Q: What does ML-r2SCAN give for Ba$_{2}$Pd$_{4}$PtSn [P$\bar{3}$m1, trigonal]?
A: The real part of the relative permittivity at 633 nm is 0.1.

Task: estimate the ML-r2SCAN result for Sc$_{5}$Ru$_{3}$ [P4/mmm, tetragonal].
Answer: real part of the relative permittivity at 633 nm 0.8

Q: What does ML-r2SCAN give for intermetallic NaCo₂Ga₃ [Cmcm]?
A: The real part of the relative permittivity at 633 nm is -1.9.

Q: What does ML-r2SCAN give for Zr$_{6}$AlRh$_{5}$ [Cmmm, orthorhombic]?
A: The real part of the relative permittivity at 633 nm is -4.2.

Task: estimate the ML-r2SCAN result for LaPt3Au9 [C2/m].
Answer: real part of the relative permittivity at 633 nm -2.6

Task: estimate the ML-r2SCAN result for YZn$_{2}$Cu$_{2}$ [Cmc2$_{1}$, orthorhombic].
Answer: real part of the relative permittivity at 633 nm -13.3

Task: estimate the ML-r2SCAN result for Pd$_{2}$RuO [P4/mmm, tetragonal].
Answer: real part of the relative permittivity at 633 nm -8.7

Task: estimate the ML-r2SCAN result for SeP$_{3}$ [Pmm2, orthorhombic].
Answer: real part of the relative permittivity at 633 nm 7.7

Q: What does ML-r2SCAN give for Ga4SrAl5Sn [P-4m2]?
A: The real part of the relative permittivity at 633 nm is -13.2.

Q: What does ML-r2SCAN give for La3Ru2Pt2Ga4 [P-6]?
A: The real part of the relative permittivity at 633 nm is -0.4.

Task: estimate the ML-r2SCAN result for Mg$_{9}$Al$_{3}$Ag [I$\bar{4}$m2, tetragonal].
Answer: real part of the relative permittivity at 633 nm -32.9

Q: What does ML-r2SCAN give for HfYPt4Sc2 [P4/mmm]?
A: The real part of the relative permittivity at 633 nm is -6.7.

Q: What does ML-r2SCAN give for Ni$_{4}$ZnIn$_{5}$ [P4/mmm, tetragonal]?
A: The real part of the relative permittivity at 633 nm is -3.8.

Q: What does ML-r2SCAN give for La5Zn2Bi [I4/mcm]?
A: The real part of the relative permittivity at 633 nm is -5.0.

Q: What does ML-r2SCAN give for Ba$_{2}$La$_{2}$AlZn$_{3}$ [P31m, trigonal]?
A: The real part of the relative permittivity at 633 nm is -5.3.

Task: estimate the ML-r2SCAN result for Co$_{2}$NiAgSb$_{2}$Pd$_{2}$ [I$\bar{4}$, tetragonal].
Answer: real part of the relative permittivity at 633 nm -3.5

Q: What does ML-r2SCAN give for CrMn2CoC [P4/mmm]?
A: The real part of the relative permittivity at 633 nm is 5.7.

Q: What does ML-r2SCAN give for Ca$_{3}$Y$_{11}$GaSi$_{20}$ [P$\bar{3}$m1, trigonal]?
A: The real part of the relative permittivity at 633 nm is 1.5.

Q: What does ML-r2SCAN give for MgAl6Ga8 [R-3]?
A: The real part of the relative permittivity at 633 nm is -42.5.

Q: What does ML-r2SCAN give for ScRhNiSn [F-43m]?
A: The real part of the relative permittivity at 633 nm is 4.9.

Task: estimate the ML-r2SCAN result for ordered ScGa$_{0.5}$Al$_{0.5}$ [P4/mmm, tetragonal].
Answer: real part of the relative permittivity at 633 nm -0.5

Task: estimate the ML-r2SCAN result for Ag$_{6}$Si [R$\bar{3}$, rhombohedral].
Answer: real part of the relative permittivity at 633 nm -14.1

Q: What does ML-r2SCAN give for Ga5AuSb3 [P63/mcm]?
A: The real part of the relative permittivity at 633 nm is -22.1.

Task: estimate the ML-r2SCAN result for IrScCu$_{4}$ [Pnma, orthorhombic].
Answer: real part of the relative permittivity at 633 nm -0.8